Estimates, from a fitted model

# ML-estimated band gap [eV]; ML-estimated volume modulus [GPa]; ML-estimated thermal conductivity k [W/(m K)]; ML-estimated volume per atom [Å^3]
As3YbZn3 = 0.71, 66, 2.36, 20.7
KBa0.9Si0.1AsS4 = 2.91, 21.6, 1.03, 27.8
Zr0.92Te0.08Br3.1 = 1.38, 12.8, 0.82, 32.1
KSbS6As2 = 2.08, 18.4, 0.89, 25.3
Pb0.51Sn0.49Se = 0.21, 48.5, 0.96, 27.8
Li3In2Sb3 = 0.47, 34.8, 2.89, 24.7
Ba6Ta3ZnCr3O19 = 2.94, 151, 2.46, 13.24
Cs3W2Br9 = 2.11, 13.7, 0.72, 33.3
Ce0.96Ho0.04O2 = 3.21, 206, 9.9, 13.26
Li0.5Ge0.8Si0.2Pb1.75Se4 = 1.38, 31.4, 0.404, 26.6
Cd3AsS4Br = 2.54, 35.5, 0.78, 24.0
Ca3Ti2O5F4 = 3.57, 103, 2.27, 11.92
AgBiP2O0.04S5.96 = 1.70, 31.6, 0.85, 21.8
Sr0.05Pb0.95Te0.55Se0.35S0.1 = 0.38, 44.8, 0.86, 31.1
BaMgN2O5 = 3.38, 41.9, 1.87, 13.82
Mg3Sm2(AsS4)4 = 2.27, 32.3, 1.24, 23.4
Sr3GeSe4 (P4/mmm, tetragonal) = 2.03, 44.5, 1.27, 28.8
Mg2Al6Zn3S14 = 3.80, 83, 2.39, 18.43
Cu0.94Ag0.06InTe2 = 0.97, 41.6, 3.17, 29.7
SbPdSe2I = 1.12, 28.1, 0.99, 27.1
Mg3Zn5Ti9O26 = 3.58, 168, 3.13, 10.57
Ho2Tm2SO5 = 4.35, 138, 3.67, 14.91
Tl4SnSe3 = 0.35, 30.2, 0.51, 28.8
Rb4InAgBr8 = 3.00, 13.9, 0.358, 35.5